Estimated by a model fitted to DFT

{"compound": "4H-SiC", "system": "nearest-neighbor pair of a Be_i interstitial and Al in place of one Si atom", "method": "surrogate HSE06", "binding energy (positive if they attract) (Al_Si(-1) + Be_i(+2) → Al_Si–Be_i(+1)) [eV]": 1.57}
{"compound": "bulk 2H-WSe2", "system": "nearest-neighbour configuration of the Sn-on-W substitution and the Re_W substitutional defect", "method": "ML-predicted HSE06", "energy released by the reaction Re_W(+1) + Sn_W(-2) → Re_W–Sn_W(-1) [eV]": 0.79}
{"compound": "hexagonal La2O3", "space_group": "P-3m1", "system": "vacancy left by a missing La atom and one Zn atom in place of a host La atom side by side", "method": "surrogate HSE06", "binding energy of the complex formed via Zn_La(-1) + v_La(0) → Zn_La–v_La(-1) [eV]": 0.67}
{"compound": "zinc-blende GaAs", "system": "complex of an Al atom occupying a Ga site and Si on the As site", "method": "surrogate HSE06", "Fermi-level-dependent binding energy at the conduction band's bottom [eV]": -0.1}